# Learned estimates of DFT results

[ML-DFT-r2SCAN] YAlO3 (Pm-3m), (211) surface: adsorption energy of NH3 by r2SCAN = -1.31 eV
[ML-DFT-r2SCAN] Ni-doped Mo at 600 K: free energy of segregation to grain boundaries = -1.22 eV
[ML-r2SCAN+rVV10 with HSE06 band edges] interface between Tl (0001) and V₂O₅ (001): electron barrier = 0.54 eV
[ML-DFT-r2SCAN] Ir₁₂Os₁₅Ru₅ (P3m1, trigonal), (0001) facet: surface energy = 2.70 J/m2
[ML-r2SCAN with hybrid band edges] 1L-WSe₂ with an amorphous SnO₁.₄₅N₀.₃₆ overlayer (remark: a learned potential made the glass; this method failed a lab check): electron barrier = -1.19 eV
[ML-DFT-r2SCAN] PtIn2 on Si(001), with segregated Sn: interface energy = 0.81 J/m²
[ML-DFT-r2SCAN] RaPbS₂ (P4/nmm, tetragonal): predicted band gap = 1.47 eV
[ML-DFT-r2SCAN] Sc₆Sb₅Te (C2/m, monoclinic), V_Sb[0] defect, Sb-rich: defect formation energy = 3.44 eV
[ML-RPBE] PtBe (Pm-3m, cubic), (110) facet: adsorption energy of H by RPBE = -0.28 eV
[ML-DFT-r2SCAN] TaS₂ deposited on Cd₂SeTe (001): interface energy = 0.31 J/m²
[ML-DFT-r2SCAN] Rb₄PdO₄ (C2/m, monoclinic), (110) facet: surface energy = 0.31 J/m2
[ML-r2SCAN+rVV10] Al3Sc(111) on TiB(101) (FeB structure) (remark: this method failed a lab check): work of separation = 3.13 J/m²